ML-r2SCAN predicts that a dilute Ta impurity in Pt has a heat of solution from its element of -3.84 eV.
ML-HSE06 with spin–orbit coupling gives Al0.125Ga0.875As/MgS on Si0.875Ge0.125(001) (remark: this method failed a lab check) a hole barrier from the first layer into the second of 2.50 eV.
ML-r2SCAN+rVV10 gives the platinum(110)/monolayer bismuth oxyiodide contact a unrelaxed work of separation of 0.95 J/m².
ML-r2SCAN gives Ba6Y3Al7Sn8 in Pmm2, no. 25 a resistivity at 300 K of 77 μΩ cm.